Estimated by a model fitted to DFT

ML-r2SCAN gives In on interstitial sites carrying total charge +1 in SnO (tetragonal) a diffusion barrier of 0.82 eV. ML-predicted r2SCAN gives S migration by the vacancy mechanism in Ni in Fm-3m (fcc, on Ni's site, paired with a vacancy of Ni) a long-range migration barrier of 1.08 eV. surrogate HSE06 predicts that a single N interstitial paired with Mg occupying one Si site at nearest-neighbour distance in α-quartz SiO2 (remark: shallow levels aren't counted) has a transition level above valence band (+2/+1) of 0.56 eV. ML-HSE06 predicts that interstitial C beside substitutional P on the Si sublattice in β-Si3N4 has a neutral-state association energy of 2.82 eV. ML-HSE06 predicts that Fe on Hf's site next to P on Hf's site in HfSiO4 in I41/amd has a binding energy (positive if they attract) (Fermi level at mid-gap) of 0.46 eV. surrogate HSE06 predicts that W on the Al sublattice immediately neighbouring the Sc-on-Al substitution in α-Al2O3 (remark: shallow levels aren't counted) has a thermodynamic charge transition level (+2/+1) from the valence band of 3.38 eV. ML-predicted HSE06 gives the first-neighbour pair formed by C occupying one La site and Hf on the La sublattice in hexagonal La2O3 in P-3m1 (remark: shallow levels aren't counted) a thermodynamic +2/-2 level above the valence band of 3.95 eV. ML-HSE06 gives diffusing S interstitials in the -2 charge state in zinc-blende ZnTe a migration barrier of 1.28 eV. ML-estimated HSE06 predicts that the Li_i-O_i complex in monoclinic HfO2 in P21/c has a binding energy of the +1 complex of 0.25 eV. surrogate HSE06 predicts that the Li_i-N_i pair in C in Fd-3m has a binding energy (positive if they attract) (Fermi level at mid-gap) of 2.96 eV. estimated HSE06 predicts that a complex of a missing indium atom and the indium vacancy in bixbyite In2O3 in Ia-3 (remark: shallow levels aren't counted) has a 0/-1 level relative to the VBM of 1.97 eV. surrogate HSE06 predicts that the 1NN complex of substitutional Cu on the Ca site with the Ga-on-Ca substitution in fluorite CaF2 (remark: shallow levels aren't counted) has a location of ε(-2/-4) above the valence band edge of 9.18 eV.